Predictions of a model fitted to DFT for possibly hypothetical materials (not simulated directly):

When non-crystalline (SiO2)0.621(Ta2O5)0.29(Y2O3)0.09 is calculated with ML-r2SCAN meta-GGA (remark: a learned potential made the glass), the energy of formation is -3.04 eV/atom.
We ran ML-r2SCAN meta-GGA on monoclinic Y2ZrCoB6W (space group Pm) and found that its elastic shear modulus is 158 GPa.
When amorphous Ti63Ta27Fe10 oxide is calculated with ML-r2SCAN+rVV10 (remark: a learned potential made the glass), the formation energy E_f is -3.12 eV/atom.
We ran ML-r2SCAN meta-GGA on NbZn3 on top of InAs (100) and found that its areal energy density of the interface is 0.85 J/m^2.
When trigonal cesium hexanitrocobaltate(III) (space group P-31m) is calculated with ML-r2SCAN+U, the heat of formation is -0.85 eV/atom.
We ran ML-r2SCAN+rVV10 on a learned potential's paths on O migration by the vacancy mechanism in Ce2Rh2O7 (space group Fd-3m) (path: the easiest) and found that its migration energy barrier is 0.94 eV.
We ran ML-HSE06 with spin–orbit coupling on Hg0.625Zn0.375Te/In0.0625Al0.9375Sb on GaSb(001) (remark: this method failed a lab check) and found that its Ec(In0.0625Al0.9375Sb) - Ec(Hg0.625Zn0.375Te) is 0.90 eV.
We ran ML-r2SCAN, quasi-harmonic to first order on BaCa4Tb2Nb2O13 (space group P-1) and found that its r2SCAN-calculated average linear thermal expansivity at T = 300 K is 9.9 ×10⁻⁶ K⁻¹.
When BaSc3(PO4)3 (space group Imma) is calculated with ML-r2SCAN+U (remark: without LO-TO splitting), the highest-frequency Γ mode without LO–TO splitting is 1124 1/cm.
We ran ML-r2SCAN meta-GGA on orthorhombic MgV2Co3Sb3 (space group Imm2) and found that its bulk modulus is 140 GPa.
When the Cr (110)/1L phosphorene junction is calculated with ML-r2SCAN+rVV10 with HSE06 band edges (remark: this method failed a lab check), the n-SBH is 0.63 eV.
When monoclinic Rb3Rh(PO4)2(0 0 1) (space group C2/m) (from the bulk band edges) is calculated with ML-r2SCAN meta-GGA, the ionisation energy is 3.89 eV.
When V_Pt[0] in orthorhombic Nb2Pt3 (space group Immm) (platinum chemical potential at its upper limit) is calculated with ML-r2SCAN meta-GGA, the formation energy is 2.63 eV.
We ran ML-r2SCAN meta-GGA on amorphous Al60Hf17Si14La9 oxynitride with 17% N (remark: a learned potential made the glass) and found that its static dielectric constant is 11.9.
When amorphous Si51N38Al11 oxide is calculated with ML-r2SCAN with HSE06's shift (remark: a learned potential made the glass; this method failed a lab check), the estimated optical gap E_opt from Tauc extrapolation is 5.05 eV.
When rhombohedral La6Mg4ZnTe8S6 (space group R-3) is calculated with ML-DD-r2SCANH with spin-orbit coupling, the estimated band-gap energy is 2.23 eV.
When a dilute Ni solute in fcc platinum is calculated with ML-r2SCAN meta-GGA, the enthalpy of solution from the pure element is -0.39 eV.
We ran ML-r2SCAN with HSE06 band edges on Cl_S in tetragonal germanium(IV) sulfide (space group I-42d) (remark: further charges may be stable) and found that its transition level ε(0/+) measured from the VBM is 2.09 eV.
We ran ML-HSE06 hybrid DFT on cubic CuTi2S4 (space group Fd-3m) and found that its estimated band-gap energy is 0.00 eV.
When Be8InGa3Cu4Te16 (space group I-42m) is calculated with an ML model of an optimally tuned hybrid with spin-orbit coupling, the estimated band-gap energy is 1.60 eV.
We ran ML-r2SCAN meta-GGA on normal spinel dilithium tetrachlorozincate and found that its electronic contribution to the dielectric constant from r2SCAN is 2.97.
When rhombohedral PtSiF6 (space group R-3) is calculated with ML-r2SCAN meta-GGA, the heat of formation is -2.50 eV/atom.
When a-Fe55Sn9Sb29B7 (at.%) is calculated with ML-r2SCAN with HSE06's shift (remark: a learned potential made the glass; this method failed a lab check), the estimated optical gap E_opt from Tauc extrapolation is 1.90 eV.
When Ra3Cr5Pb2F25 (space group P1) (at 300 K) is calculated with ML-r2SCAN+U, the kL (no isotope scattering) is 0.87 W/mK.